Estimated by a model fitted to DFT

Q: What does estimated HSE06 give for Cd substituting for Ga next to an extra, interstitial Co atom in beta-Ga2O3 (C2/m)?
A: The binding energy for Cd_Ga(-1) + Co_i(+2) → Cd_Ga–Co_i(+1) is 1.05 eV.

Task: estimate the ML-HSE06 result for Sn replacing a Si atom next to Y replacing a Si atom in quartz (SiO2) (P3221).
Answer: binding energy of the complex formed via Sn_Si(0) + Y_Si(+1) → Sn_Si–Y_Si(+1) 0.48 eV

Task: estimate the ML-HSE06 result for iodine at an oxygen site paired with a strontium atom occupying a hafnium site in monoclinic HfO2 (P21/c).
Answer: association energy for I_O(-1) + Sr_Hf(-2) → I_O–Sr_Hf(-3) 0.64 eV

Q: What does ML-estimated HSE06 give for the Cd_Ga-Cu_i complex in wurtzite GaN?
A: The binding energy in the neutral charge state is 3.54 eV.

Task: estimate the ML-HSE06 result for Li at an interstitial site paired with the N_C substitutional defect at nearest-neighbour distance in beta-SiC.
Answer: energy lowering upon pairing, N_C(+1) + Li_i(+1) → N_C–Li_i(+2) -0.56 eV

Task: estimate the ML-predicted HSE06 result for the Fe_Zn substitutional defect adjacent to one Cu atom in place of a host Zn atom in B4 ZnO.
Answer: binding energy for all-neutral constituents 0.24 eV

Task: estimate the estimated HSE06 result for substitutional magnesium on the aluminum sublattice next to a rhenium atom occupying an aluminum site in θ-Al2O3.
Answer: binding energy (attraction positive) for Mg_Al(-1) + Re_Al(-1) → Mg_Al–Re_Al(-2) -0.42 eV

Task: estimate the ML-estimated HSE06 result for a nearest-neighbor pair of a Ti_Ga substitution and a N atom occupying an As site in zinc-blende GaAs.
Answer: pair binding energy at total charge +1 0.04 eV